Machine-learning estimates, not calculations

rock-salt indium monotelluride (100) on top of L10 platinum manganese (001)
functional: surrogate r2SCAN+rVV10
interfacial work of separation: 2.2 J/m2